Output of a DFT surrogate for possibly hypothetical materials (not calculations).

According to ML-r2SCAN with hybrid band edges, the single-layer WSe2/Hf0.7Ho0.3O1.85 interface (remark: a learned potential made the glass; this method failed a lab check; 4f levels left out) has a CBO (insulator relative to the semiconductor) of 2.0 eV.

At the ML-r2SCAN with hybrid band edges level, the GaN/Ge0.8Ga0.2O1.9 interface (remark: a learned potential made the glass; this method failed a lab check) shows a CBO (insulator relative to the semiconductor) of 0.9 eV.

According to ML-r2SCAN with hybrid band edges, amorphous Sc0.6Nb0.4O1.03In0.44 on monolayer MoSe2 (remark: a learned potential made the glass; this method failed a lab check) has a CBO (insulator relative to the semiconductor) of 1.4 eV.

According to ML-r2SCAN with hybrid band edges, the Ge/Sn0.8Ti0.2O1.45N0.36 interface (remark: a learned potential made the glass; this method failed a lab check) has a CBO (insulator relative to the semiconductor) of 0.2 eV.